ML estimates for materials that may not exist (not calculations)

Formula; Space group; System; Functional; Remark; Valence band maximum below the vacuum level [eV]
orthorhombic I; Cmce, no. 64; (100) facet; ML-r2SCAN+rVV10; -; 6.14
orthorhombic TeSeO4; Pbam, no. 55; (001) facet; ML-r2SCAN+rVV10; -; 7.12
tetragonal FrRbCdS2; I-4m2, no. 119; (001) facet; ML-DFT-r2SCAN; -; 2.85
tetragonal Cs4Sb2AtBr2Cl9; I-4m2, no. 119; (112) facet; ML-DFT-r2SCAN; -; 5.46
monoclinic Bi3ScTa12O36; Pm, no. 6; (102) facet; ML-DFT-r2SCAN; -; 6.86
monoclinic Ca2Sn3O8; C2/m, no. 12; (100) facet; ML-DFT-r2SCAN; -; 4.44
monoclinic Ba2AsRuO6; C2/m, no. 12; (201) facet; ML-DFT-r2SCAN; -; 3.21
Bi2TeS2; R-3m; (0001) surface; ML-r2SCAN+D4; -; 6.30
tetragonal ThSiC2; I-42d, no. 122; (101) facet; ML-DFT-r2SCAN; -; 3.10
tetragonal BaNd2PdO5; P4/mbm, no. 127; (100) facet; ML-r2SCAN+rVV10; 4f levels left out; 3.18
Sr2TiO4; Fd-3m; (100) surface; ML-DFT-r2SCAN; -; 5.09
Sc4Al8MoWO24; P21/c; (100) surface; ML-DFT-r2SCAN; -; 7.03
Ac4Ge4SbAs3O24; P-3m1; (0001) surface; ML-r2SCAN+rVV10; -; 4.87
cubic Cd6GeS8; F-43m, no. 216; (110) facet; ML-r2SCAN+rVV10; -; 6.01
triclinic CaLu2Ge3B2O13; P1, no. 1; (10-2) facet; ML-DFT-r2SCAN; -; 6.40
orthorhombic SrAu2O4; Pnma, no. 62; (101) facet; ML-r2SCAN+U; -; 5.30